Rough figures, taken from calculations and perturbed at random

Task: estimate the approximate r2SCAN result for diffusing Mo interstitials [+2] in GaN (wurtzite, unpaired electrons: 2).
Answer: migration barrier (within the (0 0 1) plane) 1.3 eV

Q: What does approximate HSE06 give for the +1 state of vacancy-mediated Cl_O (V_O partner) in Al2O3 (corundum) (remark: At the highest saddle the closed shell isn't the lowest electronic state)?
A: The rate-limiting migration barrier (within the (0 0 1) plane) is 5.49 eV.

Q: What does approximate r2SCAN give for substitutional C on the O sublattice diffusing with a O vacancy, q = 0 in TiO2 (anatase)?
A: The energy barrier for diffusion (excluding formation) (along [0 1 0]) is 1.35 eV.

Q: What does approximate r2SCAN give for Cl migration by the interstitial mechanism in GaSb (space group F-43m) (zinc-blende, charge -1)?
A: The kinetic barrier to long-range diffusion (in all three dimensions) is 1.23 eV.

Q: What does approximate HSE06 give for vacancy-mediated Te_As (V_As partner), q = 0 in AlAs (space group F-43m) (zinc-blende)?
A: The migration energy (in all three dimensions) is 2.81 eV.

Task: estimate the approximate HSE06 result for interstitial Co carrying total charge 0 in BN (space group P63/mmc) (hexagonal, unpaired electrons: 1).
Answer: migration barrier (within the (0 0 1) plane) 0.63 eV

Q: What does approximate HSE06 give for C_N bound to a nearest-neighbour N vacancy, q = 0 in wurtzite AlN?
A: The migration barrier (within the (0 0 1) plane) is 5.07 eV.

Task: estimate the approximate r2SCAN result for O(i), q = 0 in SiC (4H).
Answer: activation energy for migration (within the (0 0 1) plane) 2.55 eV

Task: estimate the approximate r2SCAN result for Br(i) carrying total charge -1 in litharge-type SnO (remark: The lowest form's or the saddle's largest moves, in the smaller cell and then in HSE06, add up to over 0.8 Å, so HSE06's value is less sure).
Answer: migration barrier (within the (0 0 1) plane) 0.63 eV

Task: estimate the approximate r2SCAN result for Cr on Cu moving with a neighbouring V_Cu in fcc Cu.
Answer: energy barrier for diffusion (excluding formation) (in all three dimensions) 0.74 eV

Q: What does approximate r2SCAN give for C_int in Pt (fcc)?
A: The migration enthalpy (in all three dimensions) is 1.14 eV.

Q: What does approximate r2SCAN give for vacancy-mediated Mg_Ti (V_Ti partner) in TiSi2 (space group Fddd) (C54) (remark: 2 of the search's elastic bands or relaxations gave no result, which could hide a lower path)?
A: The migration enthalpy (in all three dimensions) is 3.81 eV.

Q: What does approximate r2SCAN give for Cu substituting Ni and migrating via a Ni vacancy in orthorhombic NiSi?
A: The hopping barrier for long-range diffusion (along [0 1 0]) is 2.29 eV.

Task: estimate the approximate HSE06 result for Ga_C bound to a nearest-neighbour C vacancy [-2] in C (diamond-cubic, unpaired electrons: 1) (remark: r2SCAN's barrier changed by -0.39 eV from the smaller supercell to the larger, so it may not be converged in the cell's size).
Answer: hopping barrier for long-range diffusion (in all three dimensions) 8.15 eV

Q: What does approximate r2SCAN give for the N interstitial with charge -1 in LaAlO3 (space group R-3c) (rhombohedral)?
A: The rate-limiting migration barrier (in all three dimensions) is 1.96 eV.

Task: estimate the approximate r2SCAN result for Zn on interstitial sites [+2] in tetragonal ZrO2 (remark: r2SCAN's barrier changed by +0.35 eV from the smaller supercell to the larger, so it may not be converged in the cell's size; With this defect the whole of the smaller supercell can distort from the tetragonal structure, and fall in r2SCAN by 0.3 eV; The lowest form's or the saddle's largest moves, in the smaller cell and then in HSE06, add up to over 0.8 Å, so HSE06's value is less sure).
Answer: kinetic barrier to long-range diffusion (in all three dimensions) 2.9 eV